Estimates for ideal, clean interfaces

formula	method	remark	work of separation [J/m2]
tetragonal Ta4N5(100)/tetragonal Nb4O5(101) interface	estimated r2SCAN+rVV10	-	3
P63/mmc MnSb(10-11) on P4/mmm CuAu(110)	estimated r2SCAN+rVV10	-	2.2
hexagonal NbAu2(11-20)/rhombohedral RbDyO2(10-11) interface	estimated r2SCAN+rVV10	this method failed a lab check: work of separation	1.2
cubic Ba3SnO(100)/tetragonal MoSi2(110) interface	estimated r2SCAN+rVV10	-	1.7
Pm-3m SrMg(100) on Fm-3m ScAs(100)	estimated r2SCAN+rVV10	-	1.2
hexagonal Hf5Si3(10-10)/rhombohedral Y2C(10-14) interface	estimated r2SCAN+rVV10	-	2.4
Pcca BiGaO3(001) on P-31m PbSb2O6(10-12)	estimated r2SCAN+rVV10	-	1.3
orthorhombic W2C(111)/cubic LaPb3(100) interface	estimated r2SCAN+rVV10	-	2.6